compound; symmetry; functional; η_max of an ideal 0.5 μm thick solar cell (direct transitions only) [%]
MnMgP2O7; P-1; ML-r2SCAN+U shifted to the HSE06 gap; 0.0
NpLa3BaO8; C2/c; ML-r2SCAN shifted to the HSE06 gap; 1.3